A fitted model's guesses for materials that may not exist (not first-principles results):

Crystal, Space group, Method, me* [m_0]
K16Ca7Zn8CdBi16, P-4, ML-r²SCAN+rVV10, 0.167
rubidium dihydrogen phosphite (RbH2PO3), P2_1/c, ML-r2SCAN, 3.5
Na2La2PtO6, C2, ML-r2SCAN, 3.2
CuHg7IF7, P1, ML-r²SCAN+rVV10, 1.93
RbBaScHf3O9, P2_1/c, ML-r2SCAN, 0.97
AgGa2AsSe2, Cmc2_1, ML-r2SCAN, 0.074
La2Mn2O7, I4_1/a, ML-r²SCAN+U, 1.02
ZnHgOsCl8, I4_1/amd, ML-r²SCAN+rVV10, 11.3
Be4H7I, Pmn2_1, ML-r2SCAN, 0.89
Sr2ThNb2WO12, C2/c, ML-r2SCAN, 6.1
Fr3OsH7, Cmc2_1, ML-r2SCAN, 0.65
diarsenic trisulfide (As2S3), C2/m, ML-r2SCAN, 0.34
CoSbS, P213, ML-r2SCAN, 3.4
Ra2CaIn6Br4Cl8, C2/c, ML-r²SCAN+rVV10, 0.71
ordered AgCd0.5Zn0.5F4, P-1, ML-r2SCAN, 8.2
PdGe2S6, C2/c, ML-r²SCAN+rVV10, 0.97